ML-r2SCAN meta-GGA predicts that ZrMo2N4 (Cmc2_1, No. 36) has a plasma energy of 0.9 eV.
ML-r2SCAN meta-GGA gives Sr2Nb5O9 (P4/mmm) a plasma energy of 3.1 eV.
ML-r2SCAN meta-GGA predicts that Sr2CuMg (Amm2, No. 38) has a plasma energy of 3.9 eV.
ML-r2SCAN meta-GGA gives Cr4InTlP2 (Cmcm, No. 63) a plasma energy of 2.0 eV.
ML-r2SCAN meta-GGA predicts that Al15Sn5Pt3Rh9Pb4 (Pm) has a plasma energy of 3.9 eV.
ML-r2SCAN+rVV10 gives Pt5Ag8I3 (C2/m, No. 12) a plasma energy of 3.2 eV.
ML-r2SCAN meta-GGA gives YNbMn (I4mm) a plasma energy of 3.1 eV.
ML-r2SCAN meta-GGA gives Cu2AgZn3 (Immm) a plasma energy of 8.2 eV.
ML-r2SCAN meta-GGA gives Nb5PdAu4 (P4/mmm) a plasma energy of 5.7 eV.
ML-r2SCAN meta-GGA gives In3Al23 (Pm-3n, No. 223) a plasma energy of 6.3 eV.
ML-r2SCAN meta-GGA predicts that Mg4Mn2Ag3Pd2Au3 (Pm, No. 6) has a plasma energy of 5.0 eV.
ML-r2SCAN+rVV10 predicts that NaZr4Ti4S16 (Pmmn, No. 59) has a plasma energy of 1.3 eV.
ML-r2SCAN meta-GGA gives VCoRhGa (I-4m2, No. 119) a plasma energy of 2.6 eV.
ML-r2SCAN meta-GGA predicts that Mg4IrPdIn2 (P-6m2, No. 187) has a plasma energy of 5.4 eV.
ML-r2SCAN meta-GGA gives In2IrGa7 (P-4m2, No. 115) a plasma energy of 5.3 eV.
ML-r2SCAN meta-GGA gives Pd2Al13 (P-1) a plasma energy of 6.4 eV.